| Compound | Symmetry | Theory | Estimated band gap [eV] |
|---|---|---|---|
| Sr2Cu4Rh15 | P321, no. 150 | ML-r2SCAN | 0.00 |
| K2Ti4O9 (potassium tetratitanate) | C2/m, no. 12 | ML-r²SCAN+rVV10 | 3.52 |